Ca2Ta6C7 (P-3m1) / ML-DFT (r2SCAN) / speed of sound (transverse waves) 3.6 km/s